Estimates from a network trained on simulations for real and hypothetical materials (not calculations)

Calculations on a cubic ZrNb7Si8(100) slab in Fm-3m with ML-RPBE yield a RPBE Ead(OH) of -0.78 eV.
With an ML model of the study of adsorption in HSE06+D4 (starting from r2SCAN's structures), we obtain for the (100) surface of Li18Tl2Bi3Au4 in Pbca an O* adsorption energy ΔE_ads (hybrid DFT, HSE06+D4) of -1.58 eV.
Calculations on the (0001) surface of Ga2Mg3Si in P63/mmc with ML-r2SCAN yield a r²SCAN ΔE_ads(H) of -0.02 eV.
With an ML model of the study of adsorption in HSE06+D4 (starting from r2SCAN+rVV10's structures), we obtain for an orthorhombic Mg3PtC(011) slab in Cmcm an adsorption energy E_ads of CO calculated using HSE06 with the D4 dispersion correction of -1.32 eV.
Calculations on a tetragonal Cr11Pt5(101) slab in I4 with ML-r2SCAN yield a r²SCAN ΔE_ads(S) of -2.71 eV.
Calculations on a tetragonal Au2ZnAl(110) slab in P4mm with ML-RPBE yield an energy of oxygen adsorption with the revised Perdew–Burke–Ernzerhof (RPBE) functional of -0.36 eV.
With ML-r2SCAN, we obtain for an orthorhombic Ba3RhSn(011) slab in Fmmm a r²SCAN ΔE_ads(S) of -3.05 eV.
With ML-RPBE, we obtain for a tetragonal Ca5AuZn4(110) slab in P4/mmm a RPBE Ead(CH3) of 0.62 eV.
Calculations on the (11-20) surface of AuAl4 in R-3m with an ML model of the study of adsorption in HSE06 (starting from r2SCAN's structures) yield a hybrid-DFT (HSE06) adsorption energy for *O of -1.81 eV.
Calculations on a monoclinic Sr4CaAg2(001) slab in P2_1/m with an ML model of the study of adsorption in HSE06 (starting from r2SCAN's structures) yield a hybrid-DFT (HSE06) adsorption energy for *H of -0.65 eV.
With ML-r2SCAN, we obtain for a trigonal Fe2Co4RuSi(02-21) slab in P3 a r²SCAN ΔE_ads(O) of -0.83 eV.
With ML-r2SCAN, we obtain for the (11-20) surface of Ti4C2ON in R-3m a r²SCAN ΔE_ads(S) of -2.70 eV.
Calculations on an orthorhombic HfTcB2(100) slab in Pnma with ML-RPBE yield an energy of nitrogen adsorption with the revised Perdew–Burke–Ernzerhof (RPBE) functional of -1.46 eV.
Calculations on a tetragonal La8RuAu5(110) slab in I-4 with an ML model of the study of adsorption in HSE06 (starting from r2SCAN's structures) yield a hybrid-DFT (HSE06) adsorption energy for *H of -0.84 eV.
With ML-r2SCAN, we obtain for the (110) surface of Hf2MnNi in Fm-3m a r²SCAN ΔE_ads(H) of -1.10 eV.
With ML-RPBE, we obtain for a rhombohedral Mn4GaRe4B3(01-15) slab in R-3m an energy of carbon adsorption with the revised Perdew–Burke–Ernzerhof (RPBE) functional of 1.30 eV.